Estimates, from a fitted model

Columns: ML-estimated formation enthalpy [eV/atom]; ML-estimated volume per atom [Å³/atom]
ThCu3: -0.19 17.35
I4/mcm Pt3U5: -0.57 22.1
PaO4: -3.06 13.64
ThTe2O6: -2.15 15.14
U3Na10Si4O22: -2.84 13.65
Fm-3m PuS2: -1.87 20.7
LiSi6U2: -0.40 17.46
Y3ThSc2Au6: -0.81 21.9
ULiO3: -3.18 12.62
USi: -0.44 20.2
In2Th: -0.42 27.0
ClTh: -1.69 25.8
USb3: -0.48 26.3
Pa2Br5Cl5: -1.79 33.1
P4/mbm U2GaNi2: -0.32 17.60
C2Pu: -0.21 14.22